# ML estimates for possibly hypothetical materials (not first-principles results)

V(110) on NbC(110) (rock salt structure) / ML-r2SCAN+rVV10 (remark: this method failed a lab check) / work of separation 5.5 J/m²
Cd(0001) on Ta2C(01−12) (anti-CdI2 structure) / ML-r2SCAN+rVV10 (remark: this method failed a lab check) / work of separation 2.5 J/m²
Na(110) on B-terminated aluminium diboride-type ZrB2(0001) / ML-r2SCAN+rVV10 (remark: this method failed a lab check) / work of separation 2.5 J/m²
Ta(110) on LaOBr(001) (matlockite structure) / ML-r2SCAN+rVV10 (remark: this method failed a lab check) / work of separation 0.5 J/m²
Ag(111) on V-terminated A15-type V3Si(111) / ML-r2SCAN+rVV10 (remark: this method failed a lab check) / work of separation 2.6 J/m²
Nb(110) on Ta-terminated TaN(0001) (ε-TaN type) / ML-r2SCAN+rVV10 (remark: this method failed a lab check) / work of separation 5.5 J/m²
Ir(111) on Sn-ended Zr2SnC(0001) (211 MAX structure) / ML-r2SCAN+rVV10 (remark: this method failed a lab check) / work of separation 3.6 J/m²
Pt(111) on Li2SiO3(100) (lithium metasilicate structure) / ML-r2SCAN+rVV10 (remark: this method failed a lab check) / work of separation 0.6 J/m²